Estimates for ideal, clean interfaces

Calculations on a VNi₃(001)/Ta₃Al₂C(100) stack with estimated r2SCAN+rVV10 yield a work of interfacial separation of 5.02 J/m^2.
With estimated r2SCAN+rVV10, we obtain for a TaSi₂(0001)/CaMg₂N₂(0001) stack (remark: this method failed a lab check: work of separation) a work of interfacial separation of 1.55 J/m^2.
Calculations on a PtCoO₂(0001)/PtSe₂(0001) stack with estimated r2SCAN+rVV10 yield a work of interfacial separation of 2.91 J/m^2.
Calculations on an ErMg(111)/GdAlO₃(110) stack with estimated r2SCAN+rVV10 (remark: this method failed a lab check: work of separation) yield a work of interfacial separation of 2.23 J/m^2.